ML estimates for real and hypothetical materials:

When IrPTe (No. 198) (at T = 300 K) is calculated with ML-r2SCAN, the monoisotopic lattice thermal conductivity is 36 W m-1 K-1. When Ba₂OF₂ (No. 72) (at T = 300 K) is calculated with ML-r2SCAN+rVV10, the monoisotopic lattice thermal conductivity is 2.56 W m-1 K-1. When Ba4Sn2WSO12 (R3) (at 300 K) is calculated with ML-r2SCAN, the monoisotopic lattice thermal conductivity is 1.79 W m-1 K-1. When TiTcO₄ (No. 14) (at T = 300 K) is calculated with ML-r2SCAN+U, the monoisotopic lattice thermal conductivity is 12.1 W m-1 K-1. We ran ML-r2SCAN+rVV10 on Zn₃Te₂S (No. 9) (at T = 300 K) and found that its monoisotopic lattice thermal conductivity is 11.0 W m-1 K-1. We ran ML-r2SCAN+rVV10 on KNaInSb₂ (No. 62) and found that its κ_L (avg., isotopically pure, 300 K, r2SCAN-BTE) is 0.61 W m-1 K-1. When Hf₂TiO₃N₂ (No. 36) (at T = 300 K) is calculated with ML-r2SCAN, the monoisotopic lattice thermal conductivity is 8.6 W m-1 K-1. When Cs₆CdSe₄ (No. 186) (at T = 300 K) is calculated with ML-r2SCAN, the monoisotopic lattice thermal conductivity is 0.40 W m-1 K-1. We ran ML-r2SCAN on SrCa4(PO4)3F (P63) (at 300 K) and found that its monoisotopic lattice thermal conductivity is 1.42 W m-1 K-1. When SrZn₂F₆ (No. 162) (at T = 300 K) is calculated with ML-r2SCAN, the monoisotopic lattice thermal conductivity is 3.4 W m-1 K-1. When Y₂Ge₂O₇ (No. 15) (at T = 300 K) is calculated with ML-r2SCAN, the monoisotopic lattice thermal conductivity is 4.6 W m-1 K-1. When CsMnIrH6 (P3m1) is calculated with ML-r2SCAN+rVV10, the κ_L (avg., isotopically pure, 300 K, r2SCAN-BTE) is 2.57 W m-1 K-1. When RbNb₂SbH₁₀ (No. 7) (at T = 300 K) is calculated with ML-r2SCAN, the monoisotopic lattice thermal conductivity is 2.02 W m-1 K-1. When C₆H₆ClN (No. 14) (at T = 300 K) is calculated with ML-r2SCAN+rVV10, the monoisotopic lattice thermal conductivity is 1.51 W m-1 K-1. When Au₃ClSeO₃ (No. 161) (at T = 300 K) is calculated with ML-r2SCAN, the monoisotopic lattice thermal conductivity is 1.41 W m-1 K-1. We ran ML-r2SCAN+rVV10 on Rh₃SBr₇ (No. 156) (at T = 300 K) and found that its monoisotopic lattice thermal conductivity is 5.7 W m-1 K-1. When ordered Ba₀.₅Sr₀.₅O (No. 62) (at T = 300 K) is calculated with ML-r2SCAN, the monoisotopic lattice thermal conductivity is 2.98 W m-1 K-1. When Mn₆HfYTe₇Br (No. 160) (temperature: 300) is calculated with ML-r2SCAN, the κ_L (avg., isotopically pure, 300 K, r2SCAN-BTE) is 1.02 W m-1 K-1. We ran ML-r2SCAN on BaCrFeO₆ (No. 15) (at T = 300 K) and found that its monoisotopic lattice thermal conductivity is 3.5 W m-1 K-1. We ran ML-r2SCAN+rVV10 on HgInAlS4 (I-4) (temperature: 300) and found that its κ_L (avg., isotopically pure, 300 K, r2SCAN-BTE) is 1.97 W m-1 K-1. We ran ML-r2SCAN on CsH₂PO₄ (No. 11) (at T = 300 K) and found that its monoisotopic lattice thermal conductivity is 0.94 W m-1 K-1. We ran ML-r2SCAN+rVV10 on MnI₂ (No. 55) (at T = 300 K) and found that its monoisotopic lattice thermal conductivity is 1.35 W m-1 K-1. We ran ML-r2SCAN on KNaTlBi (No. 129) (temperature: 300) and found that its κ_L (avg., isotopically pure, 300 K, r2SCAN-BTE) is 0.48 W m-1 K-1. When In₂GeSe (No. 122) is calculated with ML-r2SCAN+rVV10, the κ_L (avg., isotopically pure, 300 K, r2SCAN-BTE) is 6.3 W m-1 K-1. We ran ML-r2SCAN+rVV10 on Cs2Hg2CdTe3S (C2/m) and found that its κ_L (avg., isotopically pure, 300 K, r2SCAN-BTE) is 0.302 W m-1 K-1. We ran ML-r2SCAN+rVV10 on Al₅Si₂Ge₃Te₃Se₄ (No. 148) (temperature: 300) and found that its κ_L (avg., isotopically pure, 300 K, r2SCAN-BTE) is 8.7 W m-1 K-1. We ran ML-r2SCAN+rVV10 on BaCaGe (No. 216) (temperature: 300) and found that its κ_L (avg., isotopically pure, 300 K, r2SCAN-BTE) is 2.98 W m-1 K-1. When LiCu₃Al₄Te₈ (No. 81) is calculated with ML-r2SCAN+rVV10, the κ_L (avg., isotopically pure, 300 K, r2SCAN-BTE) is 7.1 W m-1 K-1. We ran ML-r2SCAN+rVV10 on Bi₂S₃ (No. 11) (at T = 300 K) and found that its monoisotopic lattice thermal conductivity is 1.39 W m-1 K-1. We ran ML-r2SCAN on Pb₂PtPuO₆ (No. 44) (at T = 300 K) and found that its monoisotopic lattice thermal conductivity is 1.62 W m-1 K-1. When MgZn₂Se₂S (No. 185) is calculated with ML-r2SCAN, the κ_L (avg., isotopically pure, 300 K, r2SCAN-BTE) is 13.4 W m-1 K-1. We ran ML-r2SCAN on CsPbSb (No. 156) (at T = 300 K) and found that its monoisotopic lattice thermal conductivity is 1.00 W m-1 K-1.